| Formula | Functional | Remark | Conduction-band offset (second layer minus the first layer) [eV] |
|---|---|---|---|
| Si₁₋ₓGeₓ (x = 0.5)–Si₀.₈₁₂₅Ge₀.₀₆₂₅Sn₀.₁₂₅ heterointerface, strained to Si₀.₇₅Ge₀.₂₅ (001) | ML-HSE06+SOC | this method failed a lab check | -0.19 |
| GaAs0.5625P0.3125Sb0.125/Si0.21875Ge0.78125 on Ge(001) | ML-HSE06+SOC | this method failed a lab check | -0.10 |
| Cd₀.₀₆₂₅Mg₀.₉₃₇₅S₀.₁₂₅Te₀.₈₇₅–HgₓCd₁₋ₓTe (x = 0.4375) heterointerface, strained to CdTe (001) | ML-HSE06+SOC | this method failed a lab check | -1.30 |
| In₀.₃₇₅Ga₀.₆₂₅As₀.₃₁₂₅P₀.₆₈₇₅–In₀.₆₈₇₅Al₀.₀₆₂₅Ga₀.₂₅As₀.₇₅P₀.₂₅ heterointerface, strained to Al₀.₃₇₅Ga₀.₆₂₅As (001) | ML-HSE06+SOC | this method failed a lab check | -0.37 |